Compound & Space group & System & Theory & Remark & Result \\
\hline
tetragonal WO3 (001) contacted by orthorhombic CuTe (001) & - & - & ML-r2SCAN+rVV10 with HSE06 band edges & this method failed a lab check & φBn -0.29 eV \\
interface of Ge with In0.25Al0.75As0.3125P0.6875, coherently strained to (001)-oriented AlP0.8125Sb0.1875 & - & - & ML-HSE06 + spin-orbit coupling & this method failed a lab check & conduction-band offset (second layer minus the first layer) -0.15 eV \\
Mg7SrTe8 & F-43m & - & ML-r2SCAN & - & estimated bandgap 2.81 eV \\
LiAlSi5Hg3N10 & P-1 & - & ML-r2SCAN & - & formation enthalpy -0.78 eV/atom \\
BaGe4O9 & C2 & neutral O vacancy, O-rich & ML-r2SCAN & - & formation energy 3.35 eV \\
orthorhombic potassium lithium silver selenide (K2LiAgSe2) & No. 72 & - & ML-r2SCAN & - & effective mass of holes 1.08 m_e \\
orthorhombic Ba-Pt-In compound BaPtIn2 & No. 63 & - & ML-r2SCAN+rVV10 & - & modulus of elasticity in shear 26.0 GPa \\
Ba5Hf4Cu2P2O18 & P21/m & - & ML-HSE06 & - & estimated bandgap 3.33 eV \\
Sn solute in Ag at 650 K & - & - & ML-r2SCAN & - & free energy of grain boundary segregation -0.14 eV \\
orthorhombic rubidium cobalt selenide (RbCo2Se3) & No. 63 & - & ML-r2SCAN+rVV10 & - & estimated bandgap 0.31 eV \\
amorphous Si0.68Al0.23La0.09O1.503N0.225 & - & - & ML-HSE06 & a learned potential made the glass & estimated band gap Eg including band-tail states 4.83 eV \\
monoclinic rhodium cobalt gallium germanide (RhCo3GaGe3) & No. 6 & (013)-oriented surface & ML-RPBE & - & energy of hydrogen adsorption with the revised Perdew–Burke–Ernzerhof (RPBE) functional -0.40 eV \\